amorphous Mo-Ca-Si-Zr (20 at.% Ca, 7 at.% Si and 4 at.% Zr, balance Mo) / ML-r²SCAN (remark: a learned potential made the glass) / density: 6.70 g cm⁻³
3C-SiC(110)–Fe5Si3 interface / ML-r²SCAN with HSE06 band edges (remark: this method failed a lab check) / Schottky barrier Φ_n: 0.47 eV
LaYTa2(PO4)4(WO4)2 [P1] / ML-HSE06 / estimated electronic band gap: 4.03 eV
SiGe(001)–Nb5Si3 interface / ML-r²SCAN with HSE06 band edges (remark: this method failed a lab check) / Schottky barrier Φ_n: 0.58 eV
inverse perovskite Ba3SiO, Ba diffusing interstitially, ion charge: 2, path: the easiest / ML-HSE06 on a learned potential's paths / migration energy: 0.06 eV
(001)-oriented NbCoAl surface [I-4m2] / ML-r²SCAN / WF: 4.09 eV
film of tetragonal NbP(001) on cubic GaP(111)B, coincidence cell 2 / ML-r²SCAN+rVV10 with HSE06 band edges (remark: this method failed a lab check) / Schottky barrier Φ_n: 1.47 eV
La3BiPO [P2_1/m] / ML-r²SCAN+rVV10 / estimated electronic band gap: 0.00 eV
(0001)-oriented Li3Sr8Cu2Si4I2Br3 surface [R-3m] / ML-r²SCAN+rVV10 / E_surf: 0.28 J/m²
amorphous Se-As (14 at.% As, balance Se) / ML-HSE06 (remark: a learned potential made the glass) / estimated E_g (without band tails): 2.17 eV
Si(110)–VZn3 interface, with Zn segregation / ML-r²SCAN with HSE06 band edges (remark: this method failed a lab check) / Schottky barrier Φ_n: 0.51 eV
(01-11)-oriented Rb3LuV2O8 surface [P-3m1] / ML-r²SCAN / ionization potential: 5.28 eV
Re(0001) on SiO2(110) (rutile structure) / ML-r²SCAN+rVV10 (remark: this method failed a lab check) / work of separation: 1.27 J/m²
(11-22)-oriented RaTiO3 surface [P6_3/mmc] / ML-r²SCAN / E_surf: 1.03 J/m²
Rb2AlInO4 [I-4] / ML-r²SCAN / estimated electronic band gap: 3.20 eV
(110)-oriented YZrMo3Os surface [P4/mmm] / ML-r²SCAN / E_surf: 2.08 J/m²